Provenance: each value below was estimated by a machine-learned model emulating the named method, and none was calculated or measured. Some random noise has been added.

The ML-DFT-HSE06 prediction for the pairing energy for neutral pair from neutral constituents (positive = bound) of the complex formed by Co in an interstitial position and F in an interstitial position in alpha-Al$_2$O$_3$ (R-3c) is 5.5 eV.
Property: binding energy (energy cost of separating the pair) for neutral defects; system: a Cd-on-Al substitution neighboring Hf in an interstitial position (Cd<sub>Al</sub>–Hf<sub>i</sub>) in AlN; ML-DFT-HSE06 value: about 5.20 eV.
The value we adopt for the ML-DFT-HSE06 E_bind (positive means attraction) for neutral pair from neutral constituents of a substitutional strontium impurity at the indium site neighboring a vacant oxygen site (Sr_In–Va_O) in bixbyite indium sesquioxide (Ia-3) is 3.6 eV.
The ML-DFT-HSE06 result for the pair stabilization energy (energy saved by combining two neutral defects into a neutral complex) of substitutional Bi on the Mo site as a nearest neighbour of S occupying one Se site in 1L-MoSe2 is about 0.5 eV.
Modelling an indium dopant on a tin site neighboring a silver dopant on a tin site in tetragonal OSn with ML-DFT-HSE06, one finds that the binding energy (positive if they attract) (between neutral defects) is 0.1 eV.
